ML-r2SCAN meta-GGA gives TiV5N3 [Cm] a bulk modulus of 258 GPa. ML-r2SCAN meta-GGA predicts that the (100) surface of CrThS3 [Pnma] (from the bulk band edges) has an ionization potential of 4.8 eV. ML-r2SCAN meta-GGA gives ZnS (110) covered by CaSi an interface energy E_int of -1.5 J/m². ML-r2SCAN meta-GGA predicts that amorphous Si20.8Y15.1O64.2 (remark: a learned potential made the glass) has an energy of formation per atom of -3.3 eV/atom. ML-r2SCAN meta-GGA gives the (111) facet of LuZnGaO4 [P2/m] a surface formation energy of 1.0 J/m². ML-r²SCAN+rVV10 with HSE06 band edges predicts that the cubic Laves phase PrPt2 (100)/orthorhombic LaInO3 (001) interface, coincidence cell 2 (remark: this method failed a lab check; 4f levels left out) has an n-type barrier height of 1.4 eV. ML-r2SCAN meta-GGA gives ScV2B4 [Immm] a G of 220 GPa. ML-r²SCAN+rVV10 predicts that Fr2K5O2I3 [I4/mmm] has a me* of 0.4 m_e.